Estimates, from a fitted model

Columns: ML-estimated E_g [eV]; ML-estimated linear thermal expansion coefficient [ppm/K]; ML-estimated T_m [K]
SrAlGaO4 (strontium aluminum gallium oxide) | 5.67, 8, 1917
Ge1 S2 Se2 Sr2 | 2.65, 14, 1357
K1 Li2 P1 Se4 | 2.62, 28, 886
YbV2GdO8 (ytterbium vanadium gadolinium oxide) (I41/amd, No. 141) | 3.53, 4.3, 1998
SbSBr0.9H0.1 | 2.16, 25, 598
B6 Br1 H12 Rb3 S4 | 5.24, 32, 592
Fe2 O7 S1 Se1 | 2.98, 12, 1041
SbSeCl | 1.96, 23, 664